Estimates, from a fitted model

Columns: ML-estimated electronic dielectric constant; ML-estimated thermal conductivity [W m⁻¹ K⁻¹]
Sm2ZnO4 = 3.99 3.5
Tl3PtCl5 = 4.37 0.46
K7Hf3FeF21 = 2.07 1.6
SbSe2 = 14.6 1.3
selenium disulfide (SeS2) = 5.7 2.2
ZnAgAuGeSe4 = 8.6 0.52
CuI2 = 6.9 1.5
Ni0.81Pb0.19O = 5.9 5.1
PbZr0.59Hf0.41O3 = 5.5 1.6
LuCr4SeBrO9 = 4.28 2.8
KFe(WO4)2 = 3.57 2.6
Sn0.9966Se0.04Te0.96 = 44.5 2.6
Mg0.06Mn0.94F2 = 2.17 4.3
Yb0.99In0.01F3 (Pnma, #62) = 2.39 2.3
Ca0.9Ba0.1Cu3Mn4O12 = 8.8 4.4
Ir0.6164Zr0.0536S2 = 11.6 7.8
AgMn0.95Ti0.05F3 = 2.57 1.4
Sr0.06Cd0.94O = 5.1 4.1
barium orthogermanate (Ba2GeO4) (I4/mmm, #139) = 3.47 2.2
In4HgAs4Se = 12.0 2.2
AlC3I12Cl3 = 4.31 0.75
EuAgS2 = 8.0 1.2
TmTiO3 = 4.28 3.2
Fe0.52Cu0.48Cr2S4 = 11.5 2.8